Neural-network predictions (not simulated directly):

* β-AlGaO<sub>3</sub>/β-Al<sub>1.5</sub>Ga<sub>0.5</sub>O<sub>3</sub> interface, coherently strained to (−201)-oriented β-Al<sub>0.5</sub>Ga<sub>1.5</sub>O<sub>3</sub>: an ML model of a dielectric-dependent hybrid + SOC (remark: this method failed a lab check) conduction band offset ΔE<sub>c</sub> (positive if lower in β-AlGaO<sub>3</sub>) 0.4 eV
* trigonal Mg<sub>6</sub>As<sub>3</sub>P [P-3m1]: ML-hybrid DFT (HSE06) E<sub>form</sub> -0.7 eV per atom
* orthorhombic Al<sub>3</sub>GaSb<sub>3</sub>As [Pmn2<sub>1</sub>], (110) surface plane: ML-DFT (r2SCAN) IP 5.1 eV
* orthorhombic TlNa<sub>5</sub>O<sub>4</sub> [Pbca], (001) surface plane: ML-DFT (r2SCAN) IP 3.7 eV
* amorphous Sn84Hf9Ga7 oxide: ML-r²SCAN+rVV10 (remark: a learned potential made the glass) mass density ρ<sub>m</sub> 6.8 g/cm3
* BAs(110)/Sr<sub>3</sub>SiO(100) heterojunction: ML-r²SCAN+rVV10 with HSE06 band edges valence band offset ΔE<sub>v</sub> (positive if lower in Sr<sub>3</sub>SiO) -0.8 eV
* a-N<sub>2</sub>O<sub>5</sub> on top of GaAs: ML-r²SCAN with hybrid band edges (remark: a learned potential made the glass; this method failed a lab check) electron injection barrier 2.2 eV
* amorphous P66Ti27Si7 oxide: ML-DFT (r2SCAN) (remark: a learned potential made the glass) ε(0) 9